None of the values below was calculated or measured; each is a machine-learned estimate of what the named method would yield. Some random noise has been added.

Q: What is the ML-r2SCAN relaxed separation energy per unit area for the Cu(111)/Al2O3(11-20) (corundum structure) junction incorporating 3.7 Mn atoms per square nanometre (remark: not checked against measurements)? A: 0.9 J/m².
ML-r2SCAN work of separation (relaxed, with the impurity staying on whichever surface gives the lower energy) for a film of Cu(111) on Fe2P-type Pd2Si(10-11) with N at 5.9 atoms per nm² at the interface (remark: not checked against measurements): 2.0 J/m².
Method: ML-HSE06; property: interstitial binding energy (relative to the existing neutral cluster and a distant neutral interstitial, positive if bound); structure: a monovacancy with three Te substituted in its first shell in silicon with an extra Ti atom between lattice sites attached; value: 1.2 eV.
When Mg on the Si sublattice directly beside Hf on the Si sublattice in silicon is treated with ML-HSE06, the neutral-state binding energy is 1.7 eV.
Density functional theory with ML-r2SCAN puts the work of adhesion (energy per area to part the interface into relaxed surfaces, leaving the impurity where the energy is lower) for the Ag(111)/ZrO2(001) (tetragonal zirconia structure) interface after the addition of 9.3e14 atoms/cm² of F (remark: not checked against measurements) at about 1.3 J/m2.
ML-r2SCAN predicts the minimum segregation energy (interface minus semiconductor interior, at the most favourable site) for interstitial F at the junction of WGe2 (MoSi2 type) and Si(111) (remark: an idealized interface) to be -1.3 eV.
This section concerns a complex of an extra Ti atom between lattice sites and the Se-on-As substitution at nearest-neighbour separation in BAs, whose association energy (energy released on pairing, with all species neutral) in ML-HSE06 is 0.5 eV.
ML-r2SCAN predicts the segregation energy for the HfMo2/Si(001) interface with one Sb atom in place of a host Si atom (remark: an idealized interface) to be -1.0 eV.
We report the ML-HSE06 neutral-interstitial binding energy for an extra Ni atom between lattice sites attached to the S3V cluster in Ge (Fd-3m) as about 1.64 eV.
With the ML-HSE06 functional, the interstitial trapping energy for the N_i defect held at a vacancy whose nearest neighbours include three Sn in Si (Fd-3m) (remark: all defects neutral) works out to 3.49 eV.
The short answer is that the ML-r2SCAN solute segregation energy (energy with the dopant at its preferred interface site less that with it in the semiconductor) for the Hf_i defect at the interface of amorphous TiO2 on Si(001) (remark: an idealized interface; a learned potential made the glass) is -4.0 eV.
In the case of vanadium at an interstitial site at the interface that Si(111) forms with Mg2La (remark: an idealized interface), the segregation energy from ML-r2SCAN is -1.74 eV.
